- cubic Si(110)/orthorhombic Sc₂Se₃(001) interface: ML-r2SCAN+rVV10 with HSE06 band edges band offset VBM(Si) − VBM(Sc₂Se₃) 0.64 eV
- amorphous As28Se72: an ML model of a learned potential mass density 4.21 g/cc
- Mg3TaW4B8 (Pm): ML-r²SCAN bulk modulus 222 GPa
- Os₄HfAl₆Ge (#5): ML-DD-r2SCANH with spin-orbit coupling estimated bandgap energy 0.75 eV
- YTiMgIn (#216): ML-r²SCAN bulk modulus 65 GPa
- Mo₃Al₂C (#213), neutral V_Al defect, Al-rich chemical potentials: ML-r²SCAN formation energy 1.63 eV
- amorphous Hf86Y14 oxide: ML-r2SCAN with HSE06's shift (remark: a learned potential made the glass; this method failed a lab check) estimated E_Tauc 5.49 eV
- amorphous Si51Se29Te20: ML-r2SCAN+D3 (remark: a learned potential made the glass) form. energy -0.16 eV/atom